a-SiO2/(Po,B)O_x/a-HfO2 (Po:B = 75:25 in the interlayer) by ML-r2SCAN meta-GGA (remark: a learned potential made the glass; this method failed a lab check; the HfO2 is largely crystalline) => Vth change -0.895 V
a-SiO2/(Sn,Be)O_x/a-HfO2 (Sn:Be = 75:25 in the interlayer) by ML-r2SCAN meta-GGA (remark: a learned potential made the glass; this method failed a lab check; the HfO2 is largely crystalline) => Vth change 0.003 V
a-SiO2/(Li,Ge)O_x/a-HfO2 (Li:Ge = 50:50 in the interlayer) by ML-r2SCAN meta-GGA (remark: a learned potential made the glass; this method failed a lab check; the HfO2 is largely crystalline) => Vth change -0.537 V
amorphous SiO2/HfO2 with an oxide layer of 75% Be and 25% Sn by ML-r2SCAN meta-GGA (remark: a learned potential made the glass; this method failed a lab check; the HfO2 is largely crystalline) => Vth change 0.064 V
amorphous SiO2/HfO2 with an oxide layer of 75% Sc and 25% B by ML-r2SCAN meta-GGA (remark: a learned potential made the glass; this method failed a lab check; the HfO2 is largely crystalline) => Vth change -0.127 V
a-SiO2/(Y,Sc)O_x/a-HfO2 (Y:Sc = 75:25 in the interlayer) by ML-r2SCAN meta-GGA (remark: a learned potential made the glass; this method failed a lab check; the HfO2 is largely crystalline) => Vth change -0.332 V
amorphous SiO2/HfO2 with an oxide layer of 75% Pr and 25% Y by ML-r2SCAN meta-GGA (remark: a learned potential made the glass; this method failed a lab check; the HfO2 is largely crystalline) => Vth change -0.572 V
amorphous SiO2/HfO2 with an oxide layer of 75% Dy and 25% Tc by ML-r2SCAN meta-GGA (remark: a learned potential made the glass; this method failed a lab check; the HfO2 is largely crystalline) => Vth change -0.334 V
a-SiO2/(Gd,Pm)O_x/a-HfO2 (Gd:Pm = 50:50 in the interlayer) by ML-r2SCAN meta-GGA (remark: a learned potential made the glass; this method failed a lab check; the HfO2 is largely crystalline) => Vth change -0.508 V
a-SiO2/(Dy,Mo)O_x/a-HfO2 (Dy:Mo = 50:50 in the interlayer) by ML-r2SCAN meta-GGA (remark: a learned potential made the glass; this method failed a lab check; the HfO2 is largely crystalline) => Vth change -0.237 V
a-SiO2/(Ce,Nb)O_x/a-HfO2 (Ce:Nb = 50:50 in the interlayer) by ML-r2SCAN meta-GGA (remark: a learned potential made the glass; this method failed a lab check; the HfO2 is largely crystalline) => Vth change -0.437 V
a-SiO2/(Ti,Yb)O_x/a-HfO2 (Ti:Yb = 75:25 in the interlayer) by ML-r2SCAN meta-GGA (remark: a learned potential made the glass; this method failed a lab check; the HfO2 is largely crystalline) => Vth change -0.066 V
a-SiO2/(Te,Ra)O_x/a-HfO2 (Te:Ra = 75:25 in the interlayer) by ML-r2SCAN meta-GGA (remark: a learned potential made the glass; this method failed a lab check; the HfO2 is largely crystalline) => Vth change -1.044 V
amorphous SiO2/HfO2 with an oxide layer of 75% Tl and 25% Ta by ML-r2SCAN meta-GGA (remark: a learned potential made the glass; this method failed a lab check; the HfO2 is largely crystalline) => Vth change -0.969 V
a-SiO2/(Dy,Na)O_x/a-HfO2 (Dy:Na = 75:25 in the interlayer) by ML-r2SCAN meta-GGA (remark: a learned potential made the glass; this method failed a lab check; the HfO2 is largely crystalline) => Vth change -0.805 V
a-SiO2/(Mo,Be)O_x/a-HfO2 (Mo:Be = 75:25 in the interlayer) by ML-r2SCAN meta-GGA (remark: a learned potential made the glass; this method failed a lab check; the HfO2 is largely crystalline) => Vth change -0.121 V